crystal & space group & case & method & remark & result \\
\hline
cubic Rb$_{2}$KP & F-43m & - & ML-r²SCAN & without LO-TO splitting & highest-frequency Γ mode without LO–TO splitting 153 1/cm \\
Au2CeIn4 & Pnma & - & ML-r2SCAN, quasi-harmonic to first order & - & r2SCAN-calculated average linear thermal expansivity at T = 300 K 16.4 ×10⁻⁶ K⁻¹ \\
wurtzite lithium chloride & - & - & ML-GW (G0W0@r2SCAN) & - & predicted energy gap 9.52 eV \\
rhombohedral Zn$_{2}$TiMoN$_{4}$ & R3m & - & ML-r²SCAN & - & elastic shear modulus 100 GPa \\
rhombohedral YOF(0001) on top of hexagonal ZnO(11-20), coincidence cell 3 & - & - & ML-r2SCAN+rVV10 & this method failed a lab check & work of separation 0.81 J m⁻² \\
tetragonal ZrP$_{2}$S$_{6}$ & P4$_{2}$/m & As replacing S & ML-r2SCAN with HSE06 band edges & further charges may be stable & acceptor level (0/−) above E$_{v}$ 1.41 eV \\
orthorhombic CaSnO$_{3}$(010) on top of α-W(110) & - & - & ML-r2SCAN+rVV10 & this method failed a lab check & work of separation 3.35 J m⁻² \\
rhombohedral Sm$_{2}$Ge$_{6}$Se$_{3}$S$_{9}$ & R-3m & Sm vacancy hopping, ion charge: 3, path: the easiest & ML-r2SCAN+rVV10 on a learned potential's paths & - & migration energy ΔE$_{m}$ 1.62 eV \\
CsTa6W6N15 & P-31m & - & ML-r²SCAN & - & elastic shear modulus 56 GPa \\
a-SiO$_{1.22}$N$_{0.52}$ on 4H-SiC & - & - & ML-r2SCAN with hybrid band edges & a learned potential made the glass; this method failed a lab check & conduction band discontinuity (Si$_{1}$O$_{1.22}$N$_{0.52}$ minus 4H-SiC) 2.53 eV \\
amorphous Ge25As10Te65 & - & - & ML-r2SCAN with HSE06's shift & a learned potential made the glass; this method failed a lab check & predicted Tauc band gap 0.60 eV \\
YLuO$_{3}$/SrZrO$_{3}$ heterostructure (substrate: KTaO$_{3}$(001)) & - & - & an ML model of a dielectric-dependent hybrid with spin–orbit coupling & this method failed a lab check & valence-band offset (YLuO$_{3}$ minus SrZrO$_{3}$) 0.93 eV \\